Note: every value here is a machine-learned estimate of the named method's result; none was calculated or measured. Some random noise has been added.

The surrogate HSE06 data give the defect-pair binding energy for Fe occupying one Al site next to one Bi atom in place of a host Al atom in AlAs (remark: all defects neutral) as about 0.9 eV.
With surrogate HSE06, the binding energy (neutral pair relative to its separate neutral parts, positive if bound) for the nearest-neighbour pair of the O monovacancy and a single W atom replacing Ga in β-Ga2O3 is -0.8 eV.
For the neutral binding energy (referenced to the two isolated neutral defects, positive if pairing is favoured) for a defect pair in crystalline InGaZnO4, with Ga and Zn ordered in rows with an extra O atom between lattice sites next to a single N atom replacing O, the surrogate HSE06 value is 0.9 eV.
Evaluating the neutral binding energy (referenced to the two isolated neutral defects, positive if pairing is favoured) for a pair of adjacent defects in zinc-blende CdTe comprising the Si-on-Te substitution and P substituting for Cd with surrogate HSE06 gives 2.34 eV.
